SiO2 (silica) [P3_221], P on the Si site (P(Si)) | ML-DD-RSH-CAM (remark: further charges may be stable) | donor level (+/0) above Ev: 8.16 eV
amorphous Ca44Ge32Al17Si7 oxide | ML-r²SCAN+rVV10 (remark: a learned potential made the glass) | volumetric mass density: 3.50 g/cm3